Machine-learning estimates, not calculations

estimated HSE06 hybrid DFT gives the carbon–calcium complex (C_{Zr}–Ca_{Zr}) in monoclinic ZrO₂ (P2₁/c, no. 14) an E_b for E_F at midgap (positive = bound) of 0.8 eV.